Yb2W3O12 (space group Pbcn, no. 60), neutral oxygen-site vacancy (V_O) by ML-DFT (r2SCAN) => change of the net moment by a vacancy 0.007 μB
NiAu4 (space group R-3m, no. 166), neutral nickel-site vacancy (V_Ni) by ML-DFT (r2SCAN) => change of the net moment by a vacancy 0.014 μB
CuAl2S4 (space group Fd-3m, no. 227), neutral sulfur-site vacancy (V_S) by ML-DFT (r2SCAN) => change of the net moment by a vacancy -0.002 μB
LuTeS (space group P213), neutral S vacancy by ML-DFT (r2SCAN) => change of the net moment by a vacancy 0.000 μB
nickel gallium oxide (space group P4122, no. 91), neutral oxygen-site vacancy (V_O) by ML-r2SCAN+U => change of the net moment by a vacancy 0.002 μB
Ho2PSi (space group Amm2), neutral Si vacancy by ML-DFT (r2SCAN) (remark: 4f moments left out) => change of the net moment by a vacancy 0.000 μB
CaPdZn (space group Pnma, no. 62), neutral zinc-site vacancy (V_Zn) by ML-DFT (r2SCAN) => change of the net moment by a vacancy 0.001 μB
BaTa5Ni3 (space group P4/nmm, no. 129), neutral nickel-site vacancy (V_Ni) by ML-DFT (LDA) => change of the net moment by a vacancy -0.001 μB
Ba9Sr3Sc2Ta4O20 (space group I4/mmm, no. 139), neutral oxygen-site vacancy (V_O) by ML-DFT (r2SCAN) => change of the net moment by a vacancy 0.007 μB
ZrTa3C4 (space group I4/mmm, no. 139), neutral carbon-site vacancy (V_C) by ML-DFT (r2SCAN) => change of the net moment by a vacancy 0.000 μB
Y3Pt7Ag8 (space group P-62m, no. 189), neutral platinum-site vacancy (V_Pt) by ML-DFT (r2SCAN) => change of the net moment by a vacancy 0.000 μB
Pb3BiIr4S14 (space group R-3m, no. 166), neutral sulfur-site vacancy (V_S) by ML-DFT (r2SCAN) => change of the net moment by a vacancy 0.000 μB
CaTiO2 (space group R-3m), neutral O vacancy by ML-DFT (r2SCAN) => change of the net moment by a vacancy 0.014 μB
RbAgCeCl6 (space group P-31c, no. 163), neutral chlorine-site vacancy (V_Cl) by ML-r2SCAN+rVV10 => change of the net moment by a vacancy 0.935 μB
AgZnGaS3 (space group Cm, no. 8), neutral sulfur-site vacancy (V_S) by ML-r2SCAN+rVV10 => change of the net moment by a vacancy 0.000 μB
magnesium selenate (space group P2/c, no. 13), neutral oxygen-site vacancy (V_O) by ML-r2SCAN+U => change of the net moment by a vacancy -0.001 μB
CaCu6O8 (space group Fm-3m, no. 225), neutral oxygen-site vacancy (V_O) by ML-DFT (r2SCAN) => change of the net moment by a vacancy -0.212 μB
Mg11As4S5 (space group C2/m, no. 12), neutral sulfur-site vacancy (V_S) by ML-DFT (r2SCAN) => change of the net moment by a vacancy -0.001 μB
Ba4Hg8Ca4LaAsTe16 (space group I4/m), neutral Te vacancy by ML-r2SCAN+rVV10 => change of the net moment by a vacancy 0.002 μB
BaGeSi3O9 (space group Ama2, no. 40), neutral oxygen-site vacancy (V_O) by ML-DFT (r2SCAN) => change of the net moment by a vacancy 0.000 μB
CaNiIrO6 (space group P-4, no. 81), neutral oxygen-site vacancy (V_O) by ML-DFT (r2SCAN) => change of the net moment by a vacancy 0.061 μB
enargite-type Cu3SbS4, neutral copper-site vacancy (V_Cu) by ML-DFT (r2SCAN) => change of the net moment by a vacancy -0.002 μB
spinel ZnSc2Se4, neutral selenium-site vacancy (V_Se) by ML-DFT (r2SCAN) => change of the net moment by a vacancy 0.003 μB
Cu2Na2Se3S (space group C2, no. 5), neutral copper-site vacancy (V_Cu) by ML-DFT (r2SCAN) => change of the net moment by a vacancy 0.006 μB
Zr17Si18 (space group C2/m), neutral Si vacancy by ML-DFT (PBEsol) => change of the net moment by a vacancy 0.004 μB
UVSe3 (space group Pnma), neutral U vacancy by ML-r2SCAN+rVV10 => change of the net moment by a vacancy -3.898 μB
CaSm2Sc5N8 (space group I4/mmm, no. 139), neutral nitrogen-site vacancy (V_N) by ML-DFT (r2SCAN) (remark: 4f moments left out) => change of the net moment by a vacancy 0.150 μB
Y4Sb2Te3 (space group P-3m1, no. 164), neutral tellurium-site vacancy (V_Te) by ML-r2SCAN+rVV10 => change of the net moment by a vacancy 0.004 μB
CdYSbSe (space group R3m, no. 160), neutral selenium-site vacancy (V_Se) by ML-r2SCAN+rVV10 => change of the net moment by a vacancy 0.000 μB
La5As3Se2S (space group P1, no. 1), neutral sulfur-site vacancy (V_S) by ML-DFT (r2SCAN) => change of the net moment by a vacancy 0.010 μB
niobium oxide phosphate (space group Pca21, no. 29), neutral oxygen-site vacancy (V_O) by ML-DFT (r2SCAN) => change of the net moment by a vacancy 0.005 μB
tin(II) oxide (space group Fm-3m, no. 225), neutral tin-site vacancy (V_Sn) by ML-r2SCAN+rVV10 => change of the net moment by a vacancy -0.004 μB